Y3RuI3 (P21/m)
functional: ML-r2SCAN+rVV10
predicted E<sub>gap</sub>: 0.00 eV

largely disordered TaY/a-Al<sub>2</sub>O<sub>3</sub> stack, with 4.5 interfacial O atoms per nm²
functional: ML-r2SCAN
remark: a learned potential made the glass; this method failed a lab check
effective work function of the metal on the dielectric: 3.21 eV

Cu(111) on NaTaO3(010) (orthorhombic perovskite structure)
functional: ML-r2SCAN+rVV10 with HSE06 band edges
Schottky barrier height for electrons: 0.60 eV

Zn<sub>3</sub>TeSe<sub>2</sub> (Cc), (010) slab, from the bulk band edges
functional: ML-r2SCAN
VBM depth below vacuum: 5.66 eV